Output of a DFT surrogate for real and hypothetical materials (not simulated directly).

ML-r2SCAN run on NaCa3RuO6 (space group R-3c) finished: highest magnetic moment on any atom = 1.56 μB
ML-r2SCAN run on Mn2In (space group P-3m1) finished: elastic tensor component C11 = 133 GPa
ML-r2SCAN+rVV10 run on CuLi6Sb7Te8Cl24 (space group P-1) finished: energy separation between the two lowest conduction bands = 0.13 eV
ML-r2SCAN run on In2VMn3 (space group Cmmm) finished: lowest-energy plasmon = 13.8 eV
ML-r2SCAN+rVV10 run on cubic LaPt2(100)/PbFCl-type lanthanum fluorosulfide (001) finished: interfacial dipole = -1.05 eV
ML-r2SCAN run on RhNiZrAs2 (space group I-4m2) finished: luminous transmittance of a 10 nm thick film = 24.5 %
ML-r2SCAN run on IrCa2Se4 (space group I4/mmm) finished: net magnetization = 0.012 T
ML-r2SCAN run on InHfGa (space group P63/mmc) finished: lowest-energy plasmon = 14.4 eV